Predictions of a model fitted to DFT for real and hypothetical materials (not calculations).

ML-r2SCAN predicts that Ag3Zn7Ga (space group P3m1) has a CIE L* of 91.7.